Machine-learning estimates, not calculations

At the ML-estimated HSE06 level, the H interstitial immediately neighbouring substitutional Sn on the Si site in beta-Si3N4 shows a binding energy (positive if they attract) (Sn_Si(0) + H_i(+1) → Sn_Si–H_i(+1)) of 0.1 eV.